Ra3TiSe5 (space group I4/mcm, no. 140), calculated at 300 K by ML-r2SCAN+rVV10 → κL at 100 nm grain size 0.6 W/m·K
Ba5V3O12Br (space group P63/m, no. 176), calculated at 300 K by ML-DFT-r2SCAN → κL at 100 nm grain size 0.9 W/m·K
Tl3AsO4 (space group P63), at 300 K by ML-DFT-r2SCAN → κL at 100 nm grain size 0.5 W/m·K
Na5WSbSe8 (space group C2, no. 5), calculated at 300 K by ML-r2SCAN+rVV10 → κL at 100 nm grain size 0.42 W/m·K